| Compound | Method | Unrelaxed work of separation [J/m²] |
|---|---|---|
| monolayer MoSi2N4 on Pt(111) | ML-r²SCAN+rVV10 | 0.5 |